- monoclinic Sr6SmPd3Au3 (P21/m): ML-DFT-r2SCAN hydrostatic bulk modulus 38 GPa
- monoclinic Ca3Rh (C2/m): ML-DFT-r2SCAN density 3.0 g/cm³
- delafossite CuCrO2(1-102)/cubic TaC(100): ML-r²SCAN+rVV10 shortest distance across 2.1 Å
- orthorhombic Zr3Ti4ZnIn4 (Amm2): ML-DFT-r2SCAN elastic constant (C33) 185 GPa
- tetragonal Au4YBiRh2 (I4/mmm): ML-DFT-r2SCAN transverse sound speed 1.4 km/s
- tetragonal Ca3Hf9Ag2Sb3Ru6 (P4/mmm): ML-DFT-r2SCAN interband ε2 (5 eV) 10
- monoclinic ScAlO4 (P2/c): ML-DFT-HSE06 estimated least direct gap 5.5 eV
- orthorhombic ZrFe3 (Immm): ML-DFT-r2SCAN lowest plasma frequency 3.4 eV
- cubic TiCu2Ga (Fm-3m): ML-DFT-r2SCAN hydrostatic bulk modulus 152 GPa
- monoclinic Ir4Rh (Cc): ML-DFT-r2SCAN reflectance (650 nm) 75 %
- tetragonal GdAsGe3 (I4mm): ML-DFT-r2SCAN resistivity times mean free path along worst axis 63 ×10⁻¹⁶ Ω m²
- tetragonal ZnRh6Al (P4/mmm): ML-DFT-r2SCAN resistivity times mean free path 8 ×10⁻¹⁶ Ω m²
- cubic Cu2MgO4 (311) surface (Fd-3m), from the bulk band edges: ML-DFT-HSE06 electron affinity 5.3 eV
- triclinic La4Ag6MnS10 (P-1), for T = 300 K: ML-DFT-r2SCAN frequency below which heat is carried (90%) 151 cm-1
- tetragonal CoGa2S4 (I-42m): ML-r²SCAN and HSE06 largest shear d 2.0 pC/N
- cubic LuMg(100) on hexagonal GaN(10-10), lattice match 2: ML-r²SCAN+rVV10 with HSE06 band edges (remark: this method failed a lab check) hole barrier 2.3 eV